Crystal & Functional & Remark & Density [g/cm³] \\
\hline
amorphous Si42Ba33B25 oxynitride with 45% N & ML-r²SCAN+rVV10 & a learned potential made the glass & 3.8 \\